Machine-learned estimates follow: all values approximate what the named method would give, and none is a calculation or measurement. Some random noise has been added.

The ML-predicted HSE06 value of the pairing energy (isolated neutral defects minus neutral pair, positive if bound) for a single S atom replacing O and Y on the Sn sublattice side by side in rutile SnO2 is about 0.2 eV.
For CuPd(110) on HfO2(101) (tetragonal zirconia structure) with an amount of F equivalent to 0.21 ML trapped beneath the film (remark: not checked against measurements), the interfacial work of separation expected from ML-predicted r2SCAN is about 0.9 J/m².
Modelling the nearest-neighbour pair of substitutional Sr on the Ge site and the Zn_i defect in germanium with ML-predicted HSE06, one finds that the binding energy (cost of moving the two defects far apart, all species neutral) is 2.73 eV.
If you need the defect binding energy (pair and separate parts all uncharged, positive means bound) for wurtzite ZnO containing the Sb_O substitutional defect and the Co interstitial as nearest neighbours, ML-predicted HSE06 gives about 2.29 eV.
Modelling an interface holding 1.2e15 atoms/cm² of C between Pb(111) and scheelite-type CaMoO4(112) (remark: this method failed a lab check: a work of adhesion's change between two substrates) with ML-predicted r2SCAN+rVV10, one finds that the work of separation (relaxed separated slabs minus the joined interface, per unit area, with the impurity on its preferred side) is 0.5 J/m2.
